Learned estimates of DFT results for materials that may not exist (not first-principles results):

According to ML-r²SCAN, the a-SiO2/a-HfO2 interface with P–La oxide interlayer (cation ratio 75:25) (remark: a learned potential made the glass; this method failed a lab check; the HfO2 is largely crystalline) has a ΔVT of -0.54 V.
At the ML-PBEsol level, the (100) surface of YPtSi3 (space group P2/m) shows a surface energy of 1.4 J/m².
At the ML-RPBE level, the (001) surface of Te2Mg2Al (space group Immm) shows an E_ads(N) from RPBE of 0.0 eV.
According to ML-r²SCAN, Ti and N on each other's sites in Ti7N8 (space group Fm-3m) (charge: 0) has an energy cost of swapping two nearby atoms of 10.1 eV.
At the ML-r²SCAN level, the (10-1) surface of Al3Sb3AsP3S6 (space group P21/m) shows a surface energy of 0.3 J/m².
According to ML-r2SCAN+rVV10, BiP2O6F (space group P21/m) has an effective mass of holes of 2.4 m_e.
According to ML-r²SCAN, Hf7Sb2N5 (space group P6/mmm) has an incompressibility of 185 GPa.
According to an ML model of a dielectric-dependent hybrid + SOC, a Sr0.5Ca0.5ZrO3/LaAl0.25Y0.75O3 heterostructure, pseudomorphic on BaSnO3(001) (remark: this method failed a lab check) has a ΔEc (LaAl0.25Y0.75O3 relative to Sr0.5Ca0.5ZrO3) of 1.2 eV.
At the ML-r2SCAN+rVV10 level, monolayer HfS2 on PdTe2 shows an unrelaxed work of separation W_sep of 0.2 J/m².
According to ML-r2SCAN+U+rVV10, C12H18Zn3N4O18 (space group P-1) has a CBM effective mass of 15 m_e.
According to ML-r2SCAN+rVV10 with HSE06 band edges, Pd3P2S8(0001) covered by InP(111)B has a ΔEv (InP relative to Pd3P2S8) of 2.0 eV.
According to ML-r2SCAN+rVV10, BaRa4Te5 (space group I4/mmm) has an incompressibility of 31 GPa.
According to ML-r2SCAN+U, B3Si2O8 (space group P21/c) (at 300 K) has a lattice contribution to thermal conductivity in the isotopically pure limit of 9 W/(m·K).
At the ML-r2SCAN+rVV10 level, the (012) surface of BiInSe3 (space group Pmmn) (from the bulk band edges) shows an ionization potential of 5.8 eV.
At the ML-r2SCAN+rVV10 with HSE06 band edges level, ThTe(110) on Na2PtO2(001) (remark: this method failed a lab check) shows a ΦBn of 0.8 eV.
According to ML-r2SCAN on a learned potential's paths, In interstitial migration in In2WO4 (space group Fd-3m) (ion charge: 2, path: the easiest) has a migration energy ΔEm of 0.5 eV.